{"compound": "TiN(001) on top of wolframite-type MgWO4(−111)", "method": "ML-r2SCAN+rVV10", "remark": "this method failed a lab check", "interfacial work of separation [J/m^2]": 1.10}